{"compound": "interface between Ta5B6 and Si(111), with segregated Ge", "method": "ML-r2SCAN with HSE06 band edges", "remark": "this method failed a lab check", "n-type SBH [eV]": 0.55}
{"compound": "Ba12BiCa4Sb3Te10", "space_group": "#166", "system": "neutral tellurium vacancy, μ_Te at the Te-rich limit", "method": "ML-r2SCAN+rVV10", "formation enthalpy [eV]": 4.61}
{"compound": "a-Si0.7Hf0.3O2 gate dielectric on Si", "method": "ML-r2SCAN with hybrid band edges", "remark": "a learned potential made the glass; this method failed a lab check", "electron injection barrier [eV]": 2.44}
{"compound": "a-Ge–Si–Te–Se (21 at.% Ge, 22 at.% Si, 22 at.% Te and 35 at.% Se)", "method": "ML-r2SCAN+rVV10", "remark": "a learned potential made the glass", "gravimetric density [g cm⁻³]": 4.20}